Please note that all values here are machine-learned estimates of the indicated method's results, not actual calculations or measurements. Some random noise has been added.

Q: What is the ML-predicted r2SCAN dopant segregation energy (best interface site relative to the semiconductor interior, negative if the interface is preferred) for the Ga/Si(111) interface with the Ga-on-Si substitution (remark: an idealized interface)? A: -0.3 eV.
When C on the Ge sublattice at the interface between VRh and Ge(111) (remark: an idealized interface) is treated with ML-predicted r2SCAN, the bulk-to-interface segregation energy is -0.4 eV.
In the ML-predicted r2SCAN description of the Al-on-Si substitution in the interfacial region of NbPt2/Si(111) (remark: an idealized interface), the segregation energy per atom (most stable interface position minus a position inside the semiconductor) is -2.1 eV.
In the case of the Os/Ge(110) interface with one Mn atom in an interstitial position (remark: an idealized interface), the best-site segregation energy (interface minus semiconductor interior) from ML-predicted r2SCAN is -2.93 eV.
Density functional theory with ML-predicted r2SCAN puts the segregation energy per dopant atom for one Ag atom in an interstitial position at the boundary between Si(001) and a film of TaIr3 (relaxed from COD 1538001) (remark: an idealized interface) at about -1.5 eV.
The ML-predicted r2SCAN data give the dopant segregation energy (best interface site relative to the semiconductor interior, negative if the interface is preferred) for a substitutional P atom where NbH2 meets Si(110) (remark: an idealized interface) as -1.18 eV.
Question: For amorphous TiO2 on Si(001) with interstitial Mo at the interface (remark: an idealized interface; a learned potential made the glass), what is the best-site segregation energy in ML-predicted r2SCAN? Answer: about 0.3 eV.
ML-predicted r2SCAN predicts the best-site segregation energy for one P atom in place of a host Si atom at the interface that Si(001) forms with RhGe (remark: an idealized interface) to be -0.6 eV.
Estimated segregation energy (minimum dopant energy over interface sites minus its energy within the semiconductor) for the CoSi/SiGe(001) heterointerface hosting Ta at an interstitial site (remark: an idealized interface) (ML-predicted r2SCAN): -3.3 eV.
At the ML-predicted r2SCAN level, the interface segregation energy (lowest-energy interface site minus semiconductor bulk site) for Sb substituting for Si at an interface site in the ScAg/Si(110) stack (remark: an idealized interface) is -1.80 eV.
According to ML-predicted r2SCAN, the minimum segregation energy (interface minus semiconductor interior, at the most favourable site) for a substitutional Sn atom at the interface of Ge(111) with an overlayer of Ir2Si (remark: an idealized interface) equals -0.2 eV.
We consider a single Ge atom replacing Si at the amorphous TaYO4/Si(001) interface (remark: an idealized interface; a learned potential made the glass), for which the ML-predicted r2SCAN segregation energy (negative when the best interface site is more stable than a site inside the semiconductor) is about 0.1 eV.
Evaluating the segregation energy (minimum dopant energy over interface sites minus its energy within the semiconductor) for the Zn_i defect where GdSi2 (ThSi2 type) meets Ge(001) (remark: an idealized interface) with ML-predicted r2SCAN gives -2.2 eV.
The entry for Sb on a host lattice site at the interface of Ir2Si on Si(110) (remark: an idealized interface) records the ML-predicted r2SCAN segregation energy per atom (most stable interface position minus a position inside the semiconductor) as -1.2 eV.
